- Pt<sub>3</sub>Pb<sub>2</sub>(100) surface (space group Pnma, no. 62): ML-DFT (PBEsol) work function 4.30 eV
- GaV<sub>2</sub>O<sub>4</sub> (space group I4<sub>1</sub>/amd, no. 141): ML-r2SCAN+U plasma frequency 1.45 eV
- PtIn2 on H-terminated diamond(111): ML-r2SCAN meta-GGA interface energy -0.05 J/m²
- Sr5Gd4Nb4O20 (space group P2221), (120) surface, from the bulk band edges: ML-HSE06 hybrid DFT ionization energy 3.28 eV